A machine-learned model estimated all of the following values to approximate the stated functional; they are not calculations or measurements. Some random noise has been added.

For Mg substituting for Si at the junction of Pt3Si and SiGe(001) (remark: an idealized interface), the solute segregation energy (energy with the dopant at its preferred interface site less that with it in the semiconductor) expected from ML-predicted r²SCAN is -1.82 eV.
Estimated segregation energy (negative when the best interface site is more stable than a site inside the semiconductor) for the Al_i defect in the interfacial region of IrSi/Si(110) (remark: an idealized interface) (ML-predicted r²SCAN): -2.3 eV.
The ML-predicted r²SCAN dopant segregation energy (positive if the dopant prefers the semiconductor interior to every interface site) for one Ag atom in an interstitial position at the Ta3Au (relaxed from COD 1510309)/Si(110) interface (remark: an idealized interface) is -2.6 eV.
What does ML-predicted r²SCAN give for the best-site segregation energy of interstitial S at the boundary between Si(110) and a film of ErSi (remark: an idealized interface)? -2.6 eV.
For the Cu_i defect at the interface of Si(001) with an overlayer of a-Ba0.8La0.2O1.1 (remark: an idealized interface; a learned potential made the glass), ML-predicted r²SCAN gives the solute segregation energy (energy with the dopant at its preferred interface site less that with it in the semiconductor) as 0.15 eV.
Density functional theory with ML-predicted r²SCAN puts the dopant segregation energy for Zn on a host lattice site at the buried interface of Au-covered Si(001) (remark: an idealized interface) at about -0.5 eV.
The table lists the ML-predicted r²SCAN interfacial segregation energy (energy at the preferred interface site, taking the semiconductor interior as zero) for substitutional Mg at the interface that Ge(001) forms with Ti5Si3 (Mn5Si3 type) (remark: an idealized interface) as -1.9 eV.
Density functional theory with ML-predicted r²SCAN puts the best-site segregation energy for Sn substituting for Si at an interface site in the ScCu/Si(001) stack (remark: an idealized interface) at 0.09 eV.
System: an interface between Pt3In and Si(110) containing one N atom in place of a host Si atom (remark: an idealized interface); functional: ML-predicted r²SCAN; segregation energy (final minus initial energy as the dopant leaves the semiconductor interior for the best interface site): -3.3 eV.
